Rough figures, taken from calculations and perturbed at random

With approximate HSE06, we obtain for a single S atom replacing C adjacent to the O_C substitutional defect in C (space group Fd-3m) (remark: O_C–S_C(0) has rearranged away from the named sites) a +1/0 charge-state transition energy above the VBM of 2.05 eV.
With approximate HSE06, we obtain for Y substituting for Al next to the Y-on-Al substitution in corundum (Al2O3) a +1/0 charge-state transition energy above the VBM of 0.81 eV.